Machine-learning estimates for possibly hypothetical materials (not calculations).

Crystal; Space group; Case; Theory; Remark; Result
KSn7O3F9; Pm, #6; -; ML-r²SCAN+rVV10; -; D_calc 5.02 g/cc
Ba3Co4Sn4; I-43m, #217; -; ML-r²SCAN; -; ε_1 at 633 nm 2.5
Zr4GaSi; I422, #97; -; ML-r²SCAN; -; Θ_D 423 K
LaMg2Zn10; Fmmm, #69; -; ML-r²SCAN; -; imaginary dielectric function ε_2(633 nm) 35.2
SrGdCaTaO6; Pc, #7; O-site vacancy (VO); ML-HSE; further charges may be stable; (+1/0) donor level below the conduction band 1.35 eV
ordered Mg0.5Zn0.5Te; P3m1, #156; -; ML-r²SCAN+rVV10 and r²SCAN; -; conduction-band Fröhlich electron–phonon coupling constant 0.39
Ru4V3; P6_3/m, #176; -; ML-r²SCAN; -; figure of merit ρ_0λ 15.2 ×10⁻¹⁶ Ω m²
Nb2Se9; P-1, #2; Cl atom occupying a Se lattice site (ClSe), in the growth that favours it most; ML-r²SCAN+rVV10 with HSE06 band edges; further charges may be stable; formation energy at the VBM for charge state +1 0.57 eV